Note: every value here is a machine-learned estimate of the named method's result; none was calculated or measured. Some random noise has been added.

Property: interfacial work of separation; system: Pd(001) bonded to delafossite-type PtCoO2(11-20) with an amount of S equivalent to 1.00 ML in between (remark: not checked against measurements); estimated r2SCAN value: about 1.3 J/m².
If you need the work of separation (relaxed, with the impurity staying on whichever surface gives the lower energy) for Cu(111) bonded to Ti-ended 211 MAX-type Ti2SC(0001) with a sheet density of 9.7e14 O atoms per cm² in between (remark: not checked against measurements), estimated r2SCAN gives 0.5 J/m².
The short answer is that the estimated HSE06 binding energy (neutral pair relative to its separate neutral parts, positive if bound) for a complex of O occupying one C site and one Sn atom in place of a host Si atom at nearest-neighbour separation in SiC (P63mc) is 1.29 eV.
The estimated HSE06 value of the neutral binding energy (referenced to the two isolated neutral defects, positive if pairing is favoured) for the Te-on-As substitution next to Pd at an interstitial site in BAs is 0.6 eV.
Q: What is the estimated HSE06 total binding energy (fully separated minus clustered, neutral charge states throughout) for a single Ga2Sn2V defect in Ge (Fd-3m)? A: 2.31 eV.
The total binding energy (neutral cluster relative to all its separate neutral parts, positive if bound) that estimated HSE06 assigns to the dopant-decorated vacancy NInV in germanium is 2.80 eV.
Estimated r2SCAN+rVV10 predicts the work of separation for a layer of Ir(001) on a substrate of lithium niobate-type LiTaO3(10-10) with Ti at a dose of 5.0e14 cm^-2 sandwiched between them (remark: this method failed a lab check: a work of adhesion's change between two substrates) to be 2.75 J/m².
What does estimated r2SCAN+rVV10 give for the impurity-modified work of separation of the interface between TiN(001) and BaO-ended cubic perovskite-type BaTiO3(001) containing an amount of C equivalent to 0.56 ML (remark: this method failed a lab check: a work of adhesion's change between two substrates)? about 0.3 J/m2.
Estimated r2SCAN predicts the energy of segregation (dopant at the optimal interface site minus dopant in the semiconductor) for the LaSi2/SiGe(110) interface with a single C atom replacing Si (remark: an idealized interface) to be -1.2 eV.
For the C_Ge substitutional defect at the interface between FeGe and Ge(001) (remark: an idealized interface), we find the estimated r2SCAN segregation energy per dopant atom to be -0.94 eV.
The estimated HSE06 prediction for the binding energy of the S vacancy paired with Bi occupying one W site at nearest-neighbour distance in monolayer WS2 (remark: all defects neutral) is 1.9 eV.
Checked the estimated HSE06 neutral-pair binding energy (positive when the pair is more stable than its separate neutral parts) for Ni occupying one Mo site and a single Ni atom replacing Mo side by side in monolayer MoS2 and got 1.3 eV.
Checked the estimated r2SCAN bulk-to-interface segregation energy for an interface between amorphous Al2Ti2O7 and Si(001) containing an extra Pd atom between lattice sites (remark: an idealized interface; a learned potential made the glass) and got -0.6 eV.
